Predictions of a model fitted to DFT for materials that may not exist

amorphous Mo86Zr9Ta5 | ML-r²SCAN (remark: a learned potential made the glass) | formation energy E_f 0.28 eV atom⁻¹
NiTi₉O₁₅(212̄) (P1̄) | an ML model of the study of adsorption in HSE06+D4 (starting from r2SCAN's structures) | HSE06-D4 adsorption energy of OH -1.66 eV